About these data: all values are estimated by a machine-learned model of the named method and are neither calculated nor measured. Some random noise has been added.

The short answer is that the ML-estimated r2SCAN relaxed work of separation (cost per unit area of detaching the film, with the impurity on the more favourable face) for Pt(111) on polar orthorhombic hafnia-structured ZrO₂(210) with oxygen impurities at 8.6e14 cm⁻² where the two meet (remark: not checked against measurements) is 0.5 J m⁻².
Q: What is the ML-estimated r2SCAN+rVV10 relaxed work of adhesion for an interface holding 1.3e15 chromium atoms per square centimetre between Ta(110) and BeO(11-20) (remark: this method failed a lab check: a work of adhesion's change between two substrates)? A: 2.04 J m⁻².
The ML-estimated r2SCAN functional places the relaxed work of separation (impurity left on the energetically preferred surface) for Sb(0001) bonded to NaCl(001) with titanium at 0.86 monolayer coverage in between (remark: not checked against measurements) at 0.0 J m⁻².
Result for Pt₃Sn(111) on O-terminated PdCoO₂(0001) with 5.6e14 atoms/cm² of manganese between them (remark: this method has passed no lab check, and failed one on pairs that react), ML-estimated r2SCAN+rVV10 level, interfacial work of separation (both surfaces relaxed, impurity retained by the one that binds it more strongly): 2.3 J m⁻².
For a system consisting of an interface holding 3.8e14 magnesium atoms per square centimetre between Ni(111) and RuO₂(110) (remark: this method has passed no lab check, and failed one on pairs that react), the ML-estimated r2SCAN+rVV10 work of separation is 1.9 J m⁻².
Estimated relaxed separation work for Cr(110) bonded to Y₂SiO₅(001) with fluorine at 0.58 monolayer coverage in between (remark: this method failed a lab check: a work of adhesion's change between two substrates) (ML-estimated r2SCAN+rVV10): 1.3 J m⁻².
The ML-estimated r2SCAN+rVV10 data give the interfacial work of separation for the Ga(010)/WSi₂(101) interface with 12.3 atoms of oxygen per square nanometre (remark: this method has passed no lab check, and failed one on pairs that react) as 1.3 J m⁻².
According to ML-estimated r2SCAN+rVV10, the work of separation (relaxed separated slabs minus the joined interface, per unit area, with the impurity on its preferred side) for the Zn(0001)/Ti-terminated Ti₅Si₃(10-11) junction incorporating carbon at a dose of 4.1e14 cm^-2 (remark: this method has passed no lab check, and failed one on pairs that react) equals 1.72 J m⁻².
[ML-estimated r2SCAN] The work of separation (relaxed, with the impurity staying on whichever surface gives the lower energy) for Pd(001) on polar orthorhombic hafnia-structured HfO₂(210) with sulfur at an areal density of 7.0 nm^-2 where the two meet (remark: not checked against measurements) is 0.15 J m⁻².
The ML-estimated r2SCAN result for the interfacial work of separation of the In(101)/ScB₂(10-11) interface with hydrogen impurities at 9.6e14 cm⁻² (remark: not checked against measurements) is about 0.13 J m⁻².
ML-estimated r2SCAN puts the relaxed work of adhesion for the interface between CuZn(110) and rock salt-structured TaN(001) containing 1.0e15 magnesium atoms per square centimetre (remark: not checked against measurements) at about 1.7 J m⁻².
